Machine-learning estimates, not calculations

ML-predicted HSE06 run on monoclinic HfO2 (P21/c), extra H atom between lattice sites directly beside Zr at a site normally held by Hf finished: binding energy evaluated at the host's own trapped hole's level = 0.01 eV
ML-HSE06 run on monoclinic ZrO2, interstitial Mn atom directly beside one W atom in place of a host Zr atom finished: complex binding energy for total charge 0 = 0.53 eV
estimated HSE06 run on 4H-SiC, Ga_C substitution next to a P_C substitution finished: reaction energy gain for Ga_C(-1) + P_C(+1) → Ga_C–P_C(0) = 0.33 eV
ML-predicted HSE06 run on wurtzite GaN, Be on Ga's site next to interstitial H finished: stabilization energy of the pair in Be_Ga(-1) + H_i(+1) → Be_Ga–H_i(0) = 1.64 eV
ML-HSE06 run on HfZrO4 (Pc), one Ca atom in place of a host Zr atom paired with a single Mn interstitial at nearest-neighbour distance, an ordered alloy finished: equilibrium binding energy at the conduction band's bottom = -0.2 eV